Surrogate-model predictions

c-Si, nearest-neighbor pair of interstitial Mn and As in place of one Si atom | estimated HSE06 | binding energy for E_F pinned at mid-gap -0.3 eV
4H-SiC (space group P63mc), As_C-Mg_Si complex | ML-predicted HSE06 (remark: shallow levels aren't counted) | distance of the +1/0 level below the conduction band 2.63 eV
hexagonal GaN, Be_i-N_i pair | ML-predicted HSE06 (remark: shallow levels aren't counted) | (+2/+1) level measured from the valence band maximum 0.95 eV
polar orthorhombic HfO2, +1 state of Au_int | ML-r2SCAN | migration barrier 1.29 eV
HfZrO4 (space group Pc), complex of substitutional Si on the Zr sublattice and Sr at a Hf site, an ordered alloy | surrogate HSE06 | neutral binding energy 1.54 eV
beta-Ga2O3 (space group C2/m), Li_i-Mn_i pair | ML-HSE06 | pair binding energy at total charge +2 -0.17 eV
h-BN (space group P63/mmc), nearest-neighbor pair of an O interstitial and Al replacing a B atom | ML-HSE06 | binding energy (positive if they attract) (Al_B(0) + O_i(+1) → Al_B–O_i(+1)) 1.06 eV
bixbyite In2O3 (space group Ia-3), complex of Be in place of one In atom and an extra, interstitial Co atom | ML-HSE06 | binding energy, neutral complex from neutral partners 2.66 eV
theta-Al2O3, first-neighbour pair formed by one Be atom in an interstitial position and a single Hf atom replacing Al | ML-HSE06 | binding energy (Fermi level at the conduction band's bottom) 1.03 eV
monoclinic ZrO2 (space group P21/c), In substituting for Zr next to a Cr interstitial | estimated HSE06 | binding energy (positive if they attract) (between neutral defects) 3.87 eV